Estimated by a model fitted to DFT

According to surrogate r2SCAN meta-GGA, Ta migration by the interstitial mechanism in Sc2O3 (Ia-3) (bixbyite, charge +5) has a migration barrier of 2.51 eV.

At the ML-HSE06 hybrid DFT level, migration of the Cu interstitial in monoclinic hafnia (P21/c) (charge state -1) shows a migration barrier of 1.98 eV.

According to ML-predicted r2SCAN meta-GGA, migration of the Ni interstitial in 3C-silicon carbide (F-43m) (charge state +2) has a migration barrier of 2.8 eV.

According to surrogate r2SCAN meta-GGA, migration of the Sn interstitial in bixbyite indium(III) oxide (Ia-3) (charge state +2) has a migration barrier of 1.36 eV.